Compound & Symmetry & System & Method & Remark & Result \\
\hline
amorphous Sb45S55 & - & - & ML-r2SCAN+rVV10 & a learned potential made the glass & Young's modulus 19.9 GPa \\
MnVO4 & Imma & (011) surface, from the bulk band edges & ML-HSE & - & valence band maximum below the vacuum level 8.05 eV \\